1. Zn₃Ba₂Si₄ (No. 12): ML-r²SCAN formation energy per atom -0.35 eV per atom
2. Mo₈Zn₃Hf₂O₂₃ (No. 43): ML-r²SCAN formation energy per atom -2.25 eV per atom
3. Al₅SbCO₈ (No. 15): ML-r²SCAN formation energy per atom -2.61 eV per atom
4. Bi₃CoTiKO₈ (No. 122): ML-r²SCAN+U formation energy per atom -1.82 eV per atom
5. KHF₂ (No. 166): ML-r²SCAN formation energy per atom -2.42 eV per atom
6. RbLi9Fe3H19 (P21/c): ML-r²SCAN formation energy per atom -0.32 eV per atom
7. AsF₂ (No. 147): ML-vdW-DF-cx formation energy per atom -1.77 eV per atom
8. Mg4Mn3Nb4Pt21 (P2): ML-r²SCAN formation energy per atom -0.74 eV per atom